All results below come from a machine-learned surrogate that estimates what the named method would give; none is a calculation or measurement. Some random noise has been added.

The ML-r2SCAN data give the energy of segregation (dopant at the optimal interface site minus dopant in the semiconductor) for interstitial chlorine at the Si(111) face beneath a layer of NbCr2 (remark: an idealized interface) as -3.5 eV.
[ML-r2SCAN] The segregation energy per atom (most stable interface position minus a position inside the semiconductor) for one cobalt atom in an interstitial position at the junction of TiCu2Al and Si(110) (remark: an idealized interface) is -2.38 eV.
Based on ML-r2SCAN, the energy of segregation (dopant at the optimal interface site minus dopant in the semiconductor) for a single molybdenum interstitial at the interface that Ge(111) forms with Ni3Ge (Cu3Au type) (remark: an idealized interface) is estimated at -3.5 eV.
The ML-r2SCAN result for the interfacial dopant segregation energy of one tin atom in place of a host Si atom at the interface of PdIn (CsCl type) on SiGe(100) (remark: an idealized interface) is -0.42 eV.
Note on a single titanium interstitial located at the SiGe(110)/Sb (arsenic type) boundary (remark: an idealized interface): interface segregation energy (lowest-energy interface site minus semiconductor bulk site) with ML-r2SCAN is -0.8 eV.
The segregation energy per atom (most stable interface position minus a position inside the semiconductor) for the manganese interstitial at an interface site in the Al (fcc)/Ge(100) stack (remark: an idealized interface), according to ML-r2SCAN, is -2.8 eV.
Result for one magnesium atom in place of a host Si atom at the junction of CuAl2 and Si(100) (remark: an idealized interface), ML-r2SCAN level, interfacial segregation energy (energy at the preferred interface site, taking the semiconductor interior as zero): -2.56 eV.
Within the ML-r2SCAN approximation, the minimum segregation energy (interface minus semiconductor interior, at the most favourable site) for one oxygen atom in an interstitial position at the boundary between SiGe(110) and a film of Mo3Ge (remark: an idealized interface) takes the value -0.16 eV.
For Pb (fcc) on Si(100) with interstitial molybdenum at the interface (remark: an idealized interface), the minimum segregation energy (interface minus semiconductor interior, at the most favourable site) at the ML-r2SCAN level of theory is about -0.6 eV.
With the ML-r2SCAN functional, the bulk-to-interface transfer energy (dopant energy at the best interface site minus that in the semiconductor) for substitutional carbon located at the SiGe3(001)/Y0.9Hf0.1O1.55 boundary (remark: an idealized interface; a learned potential made the glass) works out to about -1.3 eV.
In the ML-r2SCAN description of the FeGe (FeSi type)/Ge(110) heterointerface hosting an interstitial niobium atom (remark: an idealized interface), the segregation energy (minimum dopant energy over interface sites minus its energy within the semiconductor) is -3.60 eV.
Modelling tellurium on a host lattice site in the interfacial region of Hf5Si3/Ge(100) (remark: an idealized interface) with ML-r2SCAN, one finds that the interface segregation energy (referenced to the dopant inside the semiconductor, negative if the best interface site attracts it) is -3.0 eV.
